Crystal	Space group	Method	Remark	Result
Sn2In2Ge	C2/m, #12	ML-DFT (r2SCAN)	-	estimated band gap 0.0 eV
TiSi2 (001) [Cmcm] contact on orthorhombic Sr2SnS4 (100)	-	ML-r2SCAN+rVV10 with HSE06 band edges	this method failed a lab check	electron barrier 1.2 eV
amorphous Sc0.6Si0.4O1.7 on 4H-SiC	-	ML-r2SCAN with hybrid band edges	a learned potential made the glass; this method failed a lab check	electron barrier 1.6 eV
tetragonal Ni2B (110) on top of hexagonal K3Sb (0001)	-	ML-r2SCAN+rVV10	this method failed a lab check	work of separation 1.4 J/m²